Estimates for ideal, clean interfaces

We ran ML-r²SCAN+rVV10 on LaSn3(100) on WSe2(0001) (remark: this method failed a lab check: work of separation) and found that its work of separation per unit area is 0.7 J/m2.
When Y4C5(010) on Ti2Se(100) is calculated with ML-r²SCAN+rVV10, the work of separation per unit area is 2.8 J/m2.